Values estimated by a neural network for real and hypothetical materials (not simulated directly).

Calculations on amorphous Se48As28Te24 with ML-r²SCAN with HSE06's shift (remark: a learned potential made the glass; this method failed a lab check) yield an estimated optical band gap (Tauc) of 1.1 eV.

With ML-r²SCAN with HSE06's shift, we obtain for amorphous Al2O3-SiO2-TiO2 (molar ratio 49.3:26.9:23.9) (remark: a learned potential made the glass; this method failed a lab check) an estimated optical band gap (Tauc) of 4.4 eV.

With ML-r²SCAN with HSE06's shift, we obtain for amorphous HfO2-MgO-Ta2O5-GeO2 (molar ratio 44.1:38.4:13:4.5) (remark: a learned potential made the glass; this method failed a lab check) an estimated optical band gap (Tauc) of 5.1 eV.

With ML-r²SCAN with HSE06's shift, we obtain for amorphous As48P27Ca16Al9 oxide (remark: a learned potential made the glass; this method failed a lab check) an estimated optical band gap (Tauc) of 5.2 eV.

With ML-r²SCAN with HSE06's shift, we obtain for amorphous Y29Sb19Te39Se13 (remark: a learned potential made the glass; this method failed a lab check) an estimated optical band gap (Tauc) of 1.3 eV.

With ML-r²SCAN with HSE06's shift, we obtain for amorphous SiO2-La2O3-Y2O3 (molar ratio 80.2:12:7.8) (remark: a learned potential made the glass; this method failed a lab check) an estimated optical band gap (Tauc) of 6.5 eV.

Calculations on amorphous Ni62Al33Hf5 oxide with ML-r²SCAN with HSE06's shift (remark: a learned potential made the glass; this method failed a lab check) yield an estimated optical band gap (Tauc) of 4.3 eV.

With ML-r²SCAN with HSE06's shift, we obtain for amorphous PO1.02N0.98 (remark: a learned potential made the glass; this method failed a lab check) an estimated optical band gap (Tauc) of 5.5 eV.

With ML-r²SCAN with HSE06's shift, we obtain for amorphous Ta2O5-TiO2-ZnO (molar ratio 52.7:26:21.4) (remark: a learned potential made the glass; this method failed a lab check) an estimated optical band gap (Tauc) of 4.4 eV.

With ML-r²SCAN with HSE06's shift, we obtain for amorphous Se41Ge30Te29 (remark: a learned potential made the glass; this method failed a lab check) an estimated optical band gap (Tauc) of 1.0 eV.

With ML-r²SCAN with HSE06's shift, we obtain for amorphous Si0.71B0.29O0.89N0.64 (remark: a learned potential made the glass; this method failed a lab check) an estimated optical band gap (Tauc) of 5.2 eV.

With ML-r²SCAN with HSE06's shift, we obtain for amorphous La2O3-HfO2-Al2O3 (molar ratio 50:43.8:6.2) (remark: a learned potential made the glass; this method failed a lab check) an estimated optical band gap (Tauc) of 5.3 eV.

Calculations on amorphous Se64Sb36 with ML-r²SCAN with HSE06's shift (remark: a learned potential made the glass; this method failed a lab check) yield an estimated optical band gap (Tauc) of 1.3 eV.

Calculations on amorphous MgO-HfO2-La2O3 (molar ratio 65.3:32.7:2) with ML-r²SCAN with HSE06's shift (remark: a learned potential made the glass; this method failed a lab check) yield an estimated optical band gap (Tauc) of 5.4 eV.

With ML-r²SCAN with HSE06's shift, we obtain for amorphous Ag12Se56S32 (remark: a learned potential made the glass; this method failed a lab check) an estimated optical band gap (Tauc) of 1.0 eV.

With ML-r²SCAN with HSE06's shift, we obtain for amorphous Te93As7 (remark: a learned potential made the glass; this method failed a lab check) an estimated optical band gap (Tauc) of 0.5 eV.

Calculations on amorphous La2O3-doped Al2O3 (19 mol% La2O3) with ML-r²SCAN with HSE06's shift (remark: a learned potential made the glass; this method failed a lab check) yield an estimated optical band gap (Tauc) of 6.2 eV.

With ML-r²SCAN with HSE06's shift, we obtain for amorphous GeO2-SiO2-ZrO2-P2O5 (molar ratio 52.1:32.3:11.5:4.2) (remark: a learned potential made the glass; this method failed a lab check) an estimated optical band gap (Tauc) of 5.6 eV.

With ML-r²SCAN with HSE06's shift, we obtain for amorphous SiO2-Al2O3-P2O5 (molar ratio 86.4:8:5.7) (remark: a learned potential made the glass; this method failed a lab check) an estimated optical band gap (Tauc) of 7.4 eV.

Calculations on amorphous As48Te36Bi16 with ML-r²SCAN with HSE06's shift (remark: a learned potential made the glass; this method failed a lab check) yield an estimated optical band gap (Tauc) of 0.7 eV.

Calculations on amorphous Zr48Hf44Ba8 oxynitride with 50% N with ML-r²SCAN with HSE06's shift (remark: a learned potential made the glass; this method failed a lab check) yield an estimated optical band gap (Tauc) of 3.1 eV.

Calculations on Ga64Ni20As16 glass with ML-r²SCAN with HSE06's shift (remark: a learned potential made the glass; this method failed a lab check) yield an estimated optical band gap (Tauc) of 1.6 eV.

Calculations on amorphous Nb2O5-Al2O3 (molar ratio 51:49) with ML-r²SCAN with HSE06's shift (remark: a learned potential made the glass; this method failed a lab check) yield an estimated optical band gap (Tauc) of 4.3 eV.

Calculations on amorphous Hf0.8Zr0.2O2 with ML-r²SCAN with HSE06's shift (remark: a learned potential made the glass; this method failed a lab check) yield an estimated optical band gap (Tauc) of 5.3 eV.

Calculations on amorphous Y49Si41La10 oxide with ML-r²SCAN with HSE06's shift (remark: a learned potential made the glass; this method failed a lab check) yield an estimated optical band gap (Tauc) of 6.1 eV.

With ML-r²SCAN with HSE06's shift, we obtain for amorphous Al67Zr33 oxynitride with 50% N (remark: a learned potential made the glass; this method failed a lab check) an estimated optical band gap (Tauc) of 3.6 eV.

With ML-r²SCAN with HSE06's shift, we obtain for amorphous Sc33Mo24La23Ti20 oxide (remark: a learned potential made the glass; this method failed a lab check) an estimated optical band gap (Tauc) of 4.1 eV.

Calculations on amorphous Si0.78Mg0.22O1.36N0.28 with ML-r²SCAN with HSE06's shift (remark: a learned potential made the glass; this method failed a lab check) yield an estimated optical band gap (Tauc) of 5.8 eV.

Calculations on amorphous TiO2-doped ZrO2 (17 mol% TiO2) with ML-r²SCAN with HSE06's shift (remark: a learned potential made the glass; this method failed a lab check) yield an estimated optical band gap (Tauc) of 4.5 eV.

With ML-r²SCAN with HSE06's shift, we obtain for amorphous Ge0.6Si0.4O1.13N0.58 (remark: a learned potential made the glass; this method failed a lab check) an estimated optical band gap (Tauc) of 4.0 eV.

Calculations on amorphous Zr71Si29 oxynitride with 54% N with ML-r²SCAN with HSE06's shift (remark: a learned potential made the glass; this method failed a lab check) yield an estimated optical band gap (Tauc) of 3.2 eV.

Calculations on amorphous Te69Ag31 with ML-r²SCAN with HSE06's shift (remark: a learned potential made the glass; this method failed a lab check) yield an estimated optical band gap (Tauc) of 0.4 eV.